PbO (Pbcm, No. 57), Cl replacing O / an ML model of the study of a defect (r2SCAN+rVV10, against HSE06's band edges) (remark: further charges may be stable) / energy of formation of the defect with the Fermi energy at the gap centre, in the growth limit that favours it 0.9 eV
monolayer MoS2 on CoSi2(110) / ML-r2SCAN+rVV10 / unrelaxed work of adhesion 0.7 J/m²
F-43m GaP(110) on P2/c GdTaO4(010), fit 2 / ML-r2SCAN+rVV10 with HSE06 band edges (remark: 4f levels left out) / band offset VBM(GaP) − VBM(GdTaO<sub>4</sub>) 3.6 eV
CsKMnAs<sub>2</sub>O<sub>6</sub> (P2<sub>1</sub>, No. 4) / ML-DFT-HSE06 / predicted band gap E<sub>g</sub> 4.5 eV
ThO<sub>2</sub>(111) covered by Pd(111) / ML-r2SCAN+rVV10 with HSE06 band edges / electron barrier height 3.1 eV
La3CuSnSe7 (No. 173), Zn_La defect / ML-DD-RSH-CAM (remark: further charges may be stable) / (0/+1) thermodynamic transition level above the valence band edge 0.3 eV
Be3Al2Si3O12 (Ia-3d), Li on Be's site / ML-r2SCAN with HSE06 band edges (remark: further charges may be stable) / (-1/0) thermodynamic transition level above the valence band edge 1.8 eV
Al<sub>2</sub>CdSn<sub>2</sub>Ru<sub>8</sub>W<sub>3</sub> (20-23) surface (P6<sub>3</sub>mc, No. 186) / ML-r2SCAN+rVV10 / surface formation energy 2.7 J/m²